Crystal; Space group; Method; Estimated absorption threshold measured from the band-gap energy [eV]
IH4AtO4; I41/a; ML-r2SCAN+rVV10 shifted to the HSE06 gap; 0.149
O12Y5Zn2; P1; ML-r2SCAN+U shifted to the HSE06 gap; 0.056
AsInO4Pb; P2/c; ML-r2SCAN shifted to the HSE06 gap; 0.236
BaAgVS4; P21/m; ML-r2SCAN+rVV10 shifted to the HSE06 gap; 0.215
GdOSeTl; P4/nmm; ML-r2SCAN+rVV10 shifted to the HSE06 gap; 0.482
C10H20I8Se4; P-1; ML-r2SCAN+rVV10 shifted to the HSE06 gap; 0.080
ordered In2.5Al0.5Cl4; F-43m; ML-r2SCAN+rVV10 shifted to the HSE06 gap; 0.075
MnNa4O8Se2; C2/m; ML-r2SCAN shifted to the HSE06 gap; 0.940